Estimates for ideal, clean interfaces

When a CsCl-type TbZn (110)/orthorhombic BaPbO₃ (001) stack is calculated with ML-predicted r2SCAN+rVV10 (remark: this method failed a lab check: work of separation), the work per unit area to separate the interface into two free surfaces is 3.8 J m-2. We ran ML-predicted r2SCAN+rVV10 on a tetragonal Zr₃Ge (100)/orthorhombic FeP₂ (101) stack (remark: this method failed a lab check: work of separation) and found that its work per unit area to separate the interface into two free surfaces is 4.25 J m-2. We ran ML-predicted r2SCAN+rVV10 on the Ti (0001)–Mg-terminated aluminium diboride-structured MgB₂ (0001) interface (remark: this method has passed no lab check, and failed one on pairs that react) and found that its reversible work per unit area to separate the interface into two free surfaces is 2.72 J m-2. When P4/mbm Hf3Si2(100) on Pm-3m Ni3Ge(100) is calculated with ML-predicted r2SCAN+rVV10, the work per unit area to separate the interface into two free surfaces is 5.21 J m-2. When the La (111)–scheelite-structured HfGeO₄ (001) interface is calculated with ML-predicted r2SCAN+rVV10 (remark: this method failed a lab check: a work of adhesion's change between two substrates), the reversible work per unit area to separate the interface into two free surfaces is 2.97 J m-2. We ran ML-predicted r2SCAN+rVV10 on a hexagonal Pt₂B (0001)/cubic Rb₂S (111) stack (remark: this method failed a lab check: work of separation) and found that its work per unit area to separate the interface into two free surfaces is 0.49 J m-2. We ran ML-predicted r2SCAN+rVV10 on a monoclinic Nb₂Se₃ (10-1)/rhombohedral Ge₄As₂Te₇ (0001) stack (remark: this method failed a lab check: work of separation) and found that its work per unit area to separate the interface into two free surfaces is 0.34 J m-2. We ran ML-predicted r2SCAN+rVV10 on a cubic Li₂Te (111)/zinc-blende BeTe (110) stack and found that its work per unit area to separate the interface into two free surfaces is 0.27 J m-2.